Learned estimates of DFT results for possibly hypothetical materials (not simulated directly):

Compound  Space group  Theory  Estimated band-gap energy [eV]
WMo2Ta3V  P4/mmm, #123  ML-DFT-r2SCAN  0.00
Ag2InBS4  I-4, #82  ML-DFT-r2SCAN  1.52
Ag3Sn4Pd4Au  R-3m  ML-DFT-r2SCAN  0.00
HfNb3TeS  P4mm  ML-DFT-r2SCAN  0.00